Properties predicted by machine learning.

ML-r2SCAN predicts that the (110) AlNbO6Ti surface (No. 102) has an ionization potential of 7.75 eV.
ML-r2SCAN+rVV10 predicts that the (11-24) AsBeNa surface (No. 194) has an ionization potential of 4.37 eV.
ML-r2SCAN+rVV10 predicts that the (110) C8H5F3OS surface (No. 24) has an ionization potential of 5.94 eV.
ML-PBEsol gives the (10-10) Ca3Ga3Ge2O14Ta surface (No. 150) an ionization potential of 6.77 eV.
ML-r2SCAN predicts that the (001) surface of Ag2SrPoSe4 (I-42m) has an ionization potential of 5.27 eV.
ML-r2SCAN gives the (110) surface of HfSnO4 (Cmmm) an ionization potential of 7.72 eV.
ML-r2SCAN gives the (101) Ge5S9Te surface (No. 81) an ionization potential of 5.85 eV.
ML-r2SCAN gives the (11-20) surface of CsYHf2O6 (P-31m) an ionization potential of 5.89 eV.
ML-r2SCAN gives the (001) CaMgO6TaY surface (No. 2) an ionization potential of 5.51 eV.
ML-r2SCAN gives the (010) surface of Zn4HfN4 (P2/c) an ionization potential of 4.57 eV.
ML-r2SCAN+rVV10 predicts that the (110) Hg3S4Si surface (No. 123) has an ionization potential of 5.71 eV.
ML-r2SCAN predicts that the (100) surface of MgIn2S4 (P4122) has an ionization potential of 6.41 eV.
ML-r2SCAN predicts that the (0001) B2K3O12Sb3 surface (No. 189) has an ionization potential of 4.91 eV.
ML-r2SCAN gives the (11-20) GeO3Sn surface (No. 160) an ionization potential of 5.97 eV.
ML-r2SCAN+rVV10 gives the (100) As4Ga2Sr3 surface (No. 15) an ionization potential of 3.35 eV.
ML-r2SCAN+rVV10 gives the (110) surface of CsNbS6 (Cc) an ionization potential of 4.47 eV.
ML-r2SCAN gives the (11-20) surface of CeYPaO6 (P3m1) an ionization potential of 6.11 eV.
ML-r2SCAN+rVV10 predicts that the (001) N3O3Pa2RbTh surface (No. 12) has an ionization potential of 1.23 eV.
ML-r2SCAN predicts that the (111) AcO6OsRa2 surface (No. 225) has an ionization potential of 1.88 eV.
ML-r2SCAN gives the (001) O10Ta2TiU surface (No. 70) an ionization potential of 8.52 eV.
ML-r2SCAN gives the (102) surface of ZnFe2SnN4 (I-42m) an ionization potential of 4.85 eV.
ML-r2SCAN+rVV10 gives the (001) strontium peroxide surface (No. 15) an ionization potential of 4.82 eV.
ML-r2SCAN+rVV10 gives the (001) surface of NbOI2Br (C2/m) an ionization potential of 6.21 eV.
ML-r2SCAN gives the (110) surface of Sr6ZnIn2Ga2O13 (Pmc21) an ionization potential of 4.60 eV.
ML-r2SCAN predicts that the (11-2) zinc pyroarsenate surface (No. 14) has an ionization potential of 7.98 eV.
ML-r2SCAN predicts that the (30-1) surface of Li3YGe2O7 (P21) has an ionization potential of 6.26 eV.
ML-r2SCAN predicts that the (021) surface of LaLu3O6 (C2/m) has an ionization potential of 5.59 eV.
ML-r2SCAN+rVV10 gives the (100) Bi2N2O9Sr surface (No. 8) an ionization potential of 7.44 eV.
ML-r2SCAN predicts that the (210) surface of GeReO4 (P21/c) has an ionization potential of 5.73 eV.
ML-r2SCAN predicts that the (0001) surface of Y3C2I (P-3m1) has an ionization potential of 4.43 eV.
ML-r2SCAN+D4 predicts that the (100) OSb2Te2 surface (No. 12) has an ionization potential of 4.85 eV.
ML-r2SCAN+rVV10 predicts that the (001) B2Ba3O6 surface (No. 139) has an ionization potential of 3.72 eV.